Formula, Theory, Remark, E_c − E_F at the interface [eV]
P63/mmc Ru(10-11) on I41/amd BaCu2O2(112), ML-r²SCAN+rVV10 with HSE06 band edges, this method failed a lab check, 0.99
cubic LaB₆(111) on orthorhombic Sb₂Se₃(100), ML-r²SCAN+rVV10 with HSE06 band edges, this method failed a lab check, 0.15
cubic VN(100) on cubic RbF(100), ML-r²SCAN+rVV10 with HSE06 band edges, this method failed a lab check, 1.98
CsCl-type PrCd(100) on orthorhombic PdS₂(001), ML-r²SCAN+rVV10 with HSE06 band edges, this method failed a lab check; 4f levels left out, 0.32
MAX-phase Zr₂InN(0001) on α-BiTaO₄(010), ML-r²SCAN+rVV10 with HSE06 band edges, this method failed a lab check, 1.03
"Fm-3m Fe3Si(110) on F-43m ZnS(110), fit 2", ML-r²SCAN+rVV10 with HSE06 band edges, this method failed a lab check, 0.96
P6/mmm TaB2(0001) on P31c Si3N4(10-10), ML-r²SCAN+rVV10 with HSE06 band edges, this method failed a lab check, 3.82
cubic YPt₃(100) on cubic CdTe(110), ML-r²SCAN+rVV10 with HSE06 band edges, this method failed a lab check, 0.21
hexagonal ZrB₂(101̄1) on rhombohedral TlBiTe₂(101̄4), ML-r²SCAN+rVV10 with HSE06 band edges, this method failed a lab check, -0.40
marcasite-type CuSe₂(001) on cubic Si(111), ML-r²SCAN+rVV10 with HSE06 band edges, this method failed a lab check, 0.55
fcc Ag(110) on orthorhombic YAlO₃(110), ML-r²SCAN+rVV10 with HSE06 band edges, this method failed a lab check, 3.33
Pm-3m Ti3InN(111) on P42/nmc ZrO2(001), ML-r²SCAN+rVV10 with HSE06 band edges, this method failed a lab check, 0.85
D022 NbGa₃(001) on monoclinic AlWO₄(201̄), ML-r²SCAN+rVV10 with HSE06 band edges, this method failed a lab check, 0.34
pyrochlore Bi₂Ir₂O₇(110) on cubic ZnSe(110), ML-r²SCAN+rVV10 with HSE06 band edges, this method failed a lab check, 1.18
C15 NdMg₂(100) on CaFe2O4-type SrIn₂O₄(100), ML-r²SCAN+rVV10 with HSE06 band edges, this method failed a lab check; 4f levels left out, -0.35
Pnma Cr3C2(100) on P42/nmc HfO2(101), ML-r²SCAN+rVV10 with HSE06 band edges, this method failed a lab check, 2.14
Pnma TiSi(001) on P-31m CaSb2O6(10-11), ML-r²SCAN+rVV10 with HSE06 band edges, this method failed a lab check, 0.42
orthorhombic RuB₂(001) on monoclinic Lu₂SiO₅(101̄), ML-r²SCAN+rVV10 with HSE06 band edges, this method failed a lab check, 2.19
Im-3m Mo(100) on P63mc BeO(10-10), ML-r²SCAN+rVV10 with HSE06 band edges, this method failed a lab check, 4.63
Pm-3m MgAg(100) on P-1 In4Sn3O12(001), ML-r²SCAN+rVV10 with HSE06 band edges, this method failed a lab check, -0.70
tetragonal YB₄(001) on Sr₂HfSe₄(001) [I4/mmm], ML-r²SCAN+rVV10 with HSE06 band edges, this method failed a lab check, -0.44
orthorhombic PdSi(011) on cubic ZnS(110), ML-r²SCAN+rVV10 with HSE06 band edges, this method failed a lab check, 1.48
orthorhombic AuSn₄(001) on cubic SiGe(110), ML-r²SCAN+rVV10 with HSE06 band edges, this method failed a lab check, 0.87
orthorhombic SrRuO₃(100) on orthorhombic LaInO₃(100), ML-r²SCAN+rVV10 with HSE06 band edges, this method failed a lab check, 1.93
Cmcm ZrGe2(010) on Pa-3 MgSe2(100), ML-r²SCAN+rVV10 with HSE06 band edges, this method failed a lab check, 1.43
rhombohedral Sb(011̄5) on cubic Lu₂O₃(110), ML-r²SCAN+rVV10 with HSE06 band edges, this method failed a lab check, 2.74
"fcc Rh(100) on cubic PbS(100), fit 3", ML-r²SCAN+rVV10 with HSE06 band edges, this method failed a lab check, 0.02
Pm-3m ScAl3(100) on P42/mnm SnO2(100), ML-r²SCAN+rVV10 with HSE06 band edges, this method failed a lab check, -0.61
"orthorhombic Ti₉Se₂(010) on trigonal GeO₂(011̄1), fit 2", ML-r²SCAN+rVV10 with HSE06 band edges, this method failed a lab check, 0.46
"B2 PrMg(111) on trigonal CdAs₂O₆(101̄0), fit 2", ML-r²SCAN+rVV10 with HSE06 band edges, this method failed a lab check; 4f levels left out, -0.07
P63/mmc NbSe2(0001) on F-43m InSb(110), ML-r²SCAN+rVV10 with HSE06 band edges, this method failed a lab check, 0.03
Pm-3m TiIr3(110) on Fd-3m ZnAl2O4(100), ML-r²SCAN+rVV10 with HSE06 band edges, this method failed a lab check, 2.64